Throughout this document, values are a machine-learned model's estimates of what the named functional would produce, not calculations or measurements. Some random noise has been added.

Going by ML-estimated DFT-r2SCAN, the relaxed separation work (lower of the values for leaving the impurity on the film or on the substrate) for the Pt(111)/rhenium trioxide-type ReO₃(110) interface after the addition of 1.3e15 Cl atoms per square centimetre (remark: not checked against measurements) should be 0.4 J/m2.
ML-estimated DFT-HSE06 puts the association energy (positive = bound) for neutral defects for a molybdenum-on-tungsten substitution adjacent to interstitial nickel in 2H-WSe2 (P6_3/mmc) at 1.4 eV.
For the dopant segregation energy (best interface site relative to the semiconductor interior, negative if the interface is preferred) for interstitial Al at the interface that Ge(110) forms with ScSi (remark: an idealized interface), the ML-estimated DFT-r2SCAN value is -3.0 eV.
Going by ML-estimated DFT-HSE06, the binding energy E_b (energy cost of separating the pair) for neutral defects for a Fe–P defect pair (Fe(Cd)–P(Te)) in cubic cadmium(II) telluride should be about 1.90 eV.
For Sr(001) on BaO-terminated cubic perovskite-type BaZrO₃(001) with 8.9 atoms/nm² of Cl between them (remark: not checked against measurements), the work of separation (relaxed separated slabs minus the joined interface, per unit area, with the impurity on its preferred side) expected from ML-estimated DFT-r2SCAN is 0.31 J/m2.
